Calculated results with some random noise added

| Formula | Symmetry | System | Functional | Remark | Result |
|---|---|---|---|---|---|
| hafnium zirconium oxide (HfZrO4) | Pc | F–Al complex (F(O)–Al(Zr)), alloy in an ordered configuration | approximate hybrid DFT (HSE06) | - | complex binding energy for Al(Zr)′ + F(O)′ -> (Al(Zr)–F(O))′′ (energy released on pairing) 0.27 eV |
| zinc-blende GaAs | F-43m | As on Ga's site next to Sn on Ga's site | approximate hybrid DFT (HSE06) | - | complex binding energy for n-type limit, EF = Ec (energy released on pairing) -0.12 eV |
| bixbyite Y2O3 | Ia-3 | Hf diffusing interstitially, q = +2 | approximate DFT (r2SCAN) | - | migration barrier in all three dimensions 1.96 eV |
| wurtzite AlN | - | vacancy–S complex (Vac(Al)–S(N)) | approximate hybrid DFT (HSE06) | S_N–v_Al can rearrange into a lower defect; v_Al can rearrange into a lower defect | complex binding energy for S(N)^• + Vac(Al)′′′ -> (S(N)–Vac(Al))′′ (energy released on pairing) 3.07 eV |